Machine-learning estimates, not calculations

According to ML-DFT-HSE06, a complex of gold incorporated on the carbon sublattice and a carbon antisite on the silicon site in 4H-silicon carbide (remark: shallow levels aren't counted) has a transition level above valence band (-1/-2) of 2.52 eV.